At the ML-r2SCAN + SOC level, C14H18Cl2As2Pd (P-1) shows a spin-splitting coefficient α for conduction electrons of 0.0000 eV Å.